Properties predicted by machine learning.

Calculations on SrBi₂Ta₂O₉(100) on Ga₂AsP(001) [zincblende (100)] with ML-r2SCAN+rVV10 (remark: this method failed a lab check) yield a work of separation of 1.34 J/m².
With ML-r2SCAN with HSE06 band edges, we obtain for V₃Pd in contact with SiGe(110) (remark: this method failed a lab check) an electron barrier of 0.63 eV.
Calculations on Fm-3m Al(110) on Fm-3m ScN(100) with ML-r2SCAN+rVV10 with HSE06 band edges (remark: this method failed a lab check) yield an electron barrier of -0.11 eV.
With ML-r²SCAN, we obtain for VZn₂Ge in I4/mmm a bulk modulus of 109 GPa.
Calculations on a neutral Ge vacancy in SrZn2GaGe in I4mm (Ge-rich) with ML-r²SCAN yield a formation energy of 1.87 eV.
With ML-r²SCAN, we obtain for BiInO₃ in Pcca a hole mass of 1.68 m_e.
With ML-r2SCAN with HSE06 band edges, we obtain for Si on O's site in ZnPt3O6 in Cmmm (remark: further charges may be stable) a transition level above valence band (0/-1) of 0.55 eV.
With ML-r²SCAN, we obtain for the Y₉HgTaMo₅O₃₂ (103) surface in P2 a surface energy of 0.90 J/m².
With ML-r2SCAN with HSE06 band edges, we obtain for WB on AlN(10-10) (remark: this method failed a lab check) an electron barrier of 2.67 eV.
With ML-HSE06, we obtain for the Ca₂SiO₄ (110) surface in Pnma (from the bulk band edges) an ionization energy of 6.93 eV.
With ML-r²SCAN, we obtain for the Ga₂HfIn (331) surface in Fm3̄m a work function of 4.22 eV.
With ML-r2SCAN+rVV10 with HSE06 band edges, we obtain for the Cu(111)/KBr(110) interface an electron barrier of 2.30 eV.
Calculations on a BiOI(001)/MgGeAs₂(100) heterostructure with ML-r2SCAN+rVV10 with HSE06 band edges yield a valence offset (film less substrate) of -2.02 eV.
With ML-r²SCAN, we obtain for Fe2S3 in P21/m a shear modulus of 19.1 GPa.
With ML-r2SCAN+rVV10, we obtain for Cu₂MgGeSe₃S in Cm a mean lattice thermal conductivity with one isotope of each element at 300 K by the Boltzmann equation in r2SCAN of 4.8 W/(m K).
With ML-r²SCAN, we obtain for the Mg₃SeO₂ (010) surface in Immm (from the bulk band edges) an ionization energy of 4.47 eV.